BeZn$_2$Se$_3$ (space group Cmc2$_1$, orthorhombic)
functional: ML-r2SCANh
static k value: 8.6